Machine-learning estimates, not calculations

ML-r2SCAN+rVV10 run on Cr(110) (Im-3m) on SrMg(110) (Pm-3m) finished: work of separation = 2.15 J m⁻²
ML-r2SCAN+rVV10 run on Pd(001)–TeO2(101) interface (remark: this method failed a lab check: a work of adhesion's change between two substrates) finished: work of separation = 1.11 J m⁻²